Machine-learning estimates, not calculations

We ran ML-estimated HSE on a nearest-neighbor Ag_In–Hᵢ pair in cubic In₂O₃ (remark: shallow levels aren't counted) and found that its transition level above valence band (0/-1) is 1.05 eV.

When a nearest-neighbor Be_C–Fᵢ pair in 4H-SiC is calculated with surrogate HSE, the binding energy (positive if they attract) (Be_C(-1) + F_i(+1) → Be_C–F_i(0)) is 3.02 eV.

When a nearest-neighbor Beᵢ–Cuᵢ pair in baddeleyite-type HfO₂ is calculated with estimated HSE, the binding energy (positive if they attract) (Be_i(0) + Cu_i(+1) → Be_i–Cu_i(+1)) is 0.6 eV.

When a nearest-neighbor In_Ge–P_Ge pair in alpha-quartz GeO₂ in P3₁21 is calculated with ML-estimated HSE, the binding energy (positive if they attract) (In_Ge(-1) + P_Ge(+1) → In_Ge–P_Ge(0)) is 1.14 eV.